Estimated by a model fitted to DFT

Calculations on a ThN(100)/WTe2(001) stack with estimated r²SCAN+rVV10 yield an ideal work of separation of 1.24 J/m^2. Calculations on a RuAl(110)/Cu2CdSiSe4(010) stack with estimated r²SCAN+rVV10 (remark: this method failed a lab check: work of separation) yield an ideal work of separation of 1.49 J/m^2. Calculations on a CuInSe2(101)/ZnSnAs2(101) stack with estimated r²SCAN+rVV10 yield an ideal work of separation of 0.82 J/m^2. With estimated r²SCAN+rVV10, we obtain for a Ti2O(0001)/OsP2(010) stack (remark: this method failed a lab check: work of separation) an ideal work of separation of 5.61 J/m^2.